Values estimated by a neural network for materials that may not exist (not simulated directly):

formula, symmetry, case, functional, tensile surface stress τ averaged over in-plane directions [N/m]
Nb₃Se₄S₂, "P3m1, no. 156", (112̄0) facet, ML-r2SCAN+rVV10, 0.4
Cd₂Mg₂Te₃S, "C2, no. 5", (301̄) facet, ML-r2SCAN+rVV10, 0.2
Au₂P₂S₆, "C2/c, no. 15", (110) facet, ML-r2SCAN+rVV10, 0.0
Mn₃Sb₄(N₂H₄)₂(SnH)₂S₈, "P1̄, no. 2", (010) facet, ML-r2SCAN+rVV10, 0.2
AgCd2GaSe4, Pmn21, (110) surface, ML-r2SCAN+rVV10, 0.2
Mg3ZnSe4, P-43m, (210) surface, ML-r2SCAN+rVV10, 0.2
Rb₂PbTe₅, "I4/mcm, no. 140", (310) facet, ML-r2SCAN+rVV10, 0.1
Ti₃₂CuC₂₈, "R32, no. 155", (011̄2) facet, ML-r2SCAN, 2.1
CaBi₂, "Imma, no. 74", (110) facet, ML-r2SCAN, 0.7
SrIrIn₂, "Cmcm, no. 63", (010) facet, ML-r2SCAN, 0.6
PbLa2O5, Pnma, (011) surface, ML-r2SCAN, 0.7
Cs₂PoO₃, "P321, no. 150", (0001) facet, ML-r2SCAN, 0.1
Ra₂TiS₄, "I4₁/amd, no. 141", (001) facet, ML-r2SCAN+rVV10, 0.4
ErZn₃, "Cmcm, no. 63", (010) facet, ML-r2SCAN, 0.6
LaCo₅, "Imma, no. 74", (110) facet, ML-r2SCAN, 1.6
chromium diphosphide, "C2/m, no. 12", (100) facet, ML-r2SCAN, 1.8
Mn₂₁Ga₂B₆, "Fm3̄m, no. 225", (100) facet, ML-r2SCAN, 0.7
GdCuSn2, P4/nmm, (102) surface, ML-r2SCAN, 1.0
CsAg, "P2₁3, no. 198", (100) facet, ML-r2SCAN+rVV10, 0.1
NdTiGe, "P4/nmm, no. 129", (001) facet, ML-r2SCAN, 1.2
ZnFeON, "Pca2₁, no. 29", (010) facet, ML-r2SCAN, -0.5
SrBiBS₄, "C2/m, no. 12", (110) facet, ML-r2SCAN, 0.2
LaBiAl2O6, Imm2, (110) surface, ML-r2SCAN, 0.2
stannite copper cadmium germanium sulfide, -, (110) facet, ML-r2SCAN, 0.0
YAl2AgS5, P212121, (010) surface, ML-r2SCAN, 0.3
Ba₈Hg₈SbAs₇, "P6₃/mmc, no. 194", (101̄1) facet, ML-r2SCAN, 0.3
La4Sc7Ge6, C2/m, (001) surface, ML-r2SCAN, 0.9
Cu5CoGe6, P2/m, (100) surface, ML-r2SCAN, 1.1
Ga₂SnS, "I4̄2d, no. 122", (001) facet, ML-r2SCAN+rVV10, 0.3
calcium pyrovanadate, "C2/m, no. 12", (100) facet, ML-r2SCAN+U, 0.0
Ag₂RuS₂F₄, "C2/m, no. 12", (110) facet, ML-r2SCAN+rVV10, 0.0
Gd2Se2TeO9, P-1, (011) surface, ML-r2SCAN, 0.5